Estimates, from a fitted model

# ML-estimated direct band gap [eV]; ML-estimated dielectric constant; ML-estimated formation enthalpy [eV atom⁻¹]; ML-estimated band gap [electron-volts]; ML-estimated hardness [GPa]
monoclinic La0.53Bi1.47S3 (C2/m, no. 12) 1.4 57 -0.85 0.98 1.48
CaSe0.67Te0.33 4.0 10.4 -2.17 3.69 2.05
Al2AgBr7 4.6 4.65 -1.19 4.56 0.68
NaCr2.96Sc0.04O8 2.1 8.7 -1.93 1.51 4.45
SnNCl 3.5 11.0 -0.50 2.51 3.87
SrTmAgSe3 2.4 14.1 -1.68 2.18 1.72
Ag2I5Sc 2.2 8.4 -0.88 2.33 0.96
HfSiS4 2.9 10.7 -1.30 2.91 4.04
K0.04Rb0.96InS2 3.5 8.7 -1.14 3.22 1.26
Al0.75In0.25As 2.3 11.2 -0.51 2.10 5.2
Cs2TeN2 1.9 8.8 -0.38 1.83 1.37
cubic Ba3Sb2 (Ia-3, no. 206) 0.9 19.6 -1.17 0.94 1.44
GeSe0.87S0.13 (Pnma) 1.2 22.0 -0.29 1.23 1.32
tetragonal ZnSnP0.53As1.47 (I-42d, no. 122) 1.2 14.1 -0.27 0.95 5.1
Rb2Au2SCl2O6 3.2 5.6 -1.20 2.54 1.28
Ge0.73Sn0.27S 1.4 25.9 -0.41 1.42 1.17
IrSb3Si3 1.1 23.0 -0.27 0.77 8.0
Na3CO2 4.7 7.4 -1.41 4.00 1.47
HfOF 1.4 12.9 -3.37 1.23 11.0
Na2HfO3 6.0 13.1 -2.91 5.79 4.63
HfZnO3 5.5 20.2 -3.00 5.14 9.7
Mg5Te4O 2.5 9.3 -1.34 2.60 1.61
Pb0.73Sr0.27Ti0.995Mn0.005O3 3.3 258 -2.77 3.26 5.5
LaMoN3 1.9 39.7 -1.05 1.08 8.7